Machine-learning estimates, not calculations

We ran ML-predicted r²SCAN+rVV10 on Ag(001) in contact with TaB(101) (remark: this method has passed no lab check, and failed one on pairs that react) and found that its work of interfacial separation per unit area is 2.3 J/m².
We ran ML-predicted r²SCAN+rVV10 on Fe(110) on CaZrO3(001) (orthorhombic perovskite structure) (remark: this method failed a lab check: a work of adhesion's change between two substrates) and found that its work of interfacial separation per unit area is 1.7 J/m².
When a SrHg(110)/Be(10-11) stack is calculated with ML-predicted r²SCAN+rVV10, the interface separation energy is 1.8 J/m².
We ran ML-predicted r²SCAN+rVV10 on P63mc MoN(10-11) on I4/mcm Mo2B(101) and found that its interface separation energy is 4.9 J/m².
We ran ML-predicted r²SCAN+rVV10 on Co(0001) in contact with Pd-terminated PdCoO2(0001) (remark: this method has passed no lab check, and failed one on pairs that react) and found that its work of interfacial separation per unit area is 4.9 J/m².
We ran ML-predicted r²SCAN+rVV10 on P6/mmm BaAg5(10-10) on P6/mmm NbB2(10-11) and found that its interface separation energy is 1.7 J/m².
When I4/mmm TaNi2(112) on P213 CoSi(110) is calculated with ML-predicted r²SCAN+rVV10, the interface separation energy is 4.5 J/m².
When a Na(110)/PtP2(110) stack is calculated with ML-predicted r²SCAN+rVV10 (remark: this method failed a lab check: work of separation), the interface separation energy is 1.5 J/m².
We ran ML-predicted r²SCAN+rVV10 on a TaS2(0001)/FeNi3(111) stack and found that its interface separation energy is 2 J/m².
When a Pt2Ge(11-21)/ScAl3(111) stack is calculated with ML-predicted r²SCAN+rVV10, the interface separation energy is 3.4 J/m².
We ran ML-predicted r²SCAN+rVV10 on a TbHg(111)/PrB6(111) stack and found that its interface separation energy is 2.2 J/m².
We ran ML-predicted r²SCAN+rVV10 on a TaIr3(111)/YIr2(111) stack and found that its interface separation energy is 4.5 J/m².
When a LaZn5(10-10)/OsAl2(001) stack is calculated with ML-predicted r²SCAN+rVV10 (remark: this method failed a lab check: work of separation), the interface separation energy is 2.4 J/m².
When a PtCoO2(01-12)/NiO(100) stack is calculated with ML-predicted r²SCAN+rVV10 (remark: this method failed a lab check: work of separation), the interface separation energy is 2 J/m².
When an Au(100)/Ba3MgNb2O9(01-11) stack is calculated with ML-predicted r²SCAN+rVV10 (remark: this method failed a lab check: work of separation), the interface separation energy is 1 J/m².
We ran ML-predicted r²SCAN+rVV10 on Ti(0001) in contact with C-terminated W2C(110) (remark: this method has passed no lab check, and failed one on pairs that react) and found that its work of interfacial separation per unit area is 5.4 J/m².
When Zn(0001) in contact with CaF2(111) is calculated with ML-predicted r²SCAN+rVV10 (remark: this method failed a lab check: a work of adhesion's change between two substrates), the work of interfacial separation per unit area is 0.4 J/m².
When a FePt(101)/AlAs(111)A stack is calculated with ML-predicted r²SCAN+rVV10 (remark: this method failed a lab check: work of separation), the interface separation energy is 1.9 J/m².
When Pt3Sn(111) on C-ended Ti3AlC(001) (antiperovskite structure) is calculated with ML-predicted r²SCAN+rVV10 (remark: this method has passed no lab check, and failed one on pairs that react), the work of interfacial separation per unit area is 3.5 J/m².
We ran ML-predicted r²SCAN+rVV10 on Fm-3m Ag(100) on Pm-3m LaSn3(100) and found that its interface separation energy is 1.6 J/m².
We ran ML-predicted r²SCAN+rVV10 on an Au(110)/Cu(100) stack and found that its interface separation energy is 2.8 J/m².
We ran ML-predicted r²SCAN+rVV10 on P63/mmc Tc(10-10) on Cmcm CaAg(010) and found that its interface separation energy is 2.3 J/m².
When a BaPd(010)/YPt2(110) stack is calculated with ML-predicted r²SCAN+rVV10, the interface separation energy is 1.9 J/m².
We ran ML-predicted r²SCAN+rVV10 on Bi(0001) on Si-ended Ti3SiC2(0001) (312 MAX structure) (remark: this method has passed no lab check, and failed one on pairs that react) and found that its work of interfacial separation per unit area is 0.7 J/m².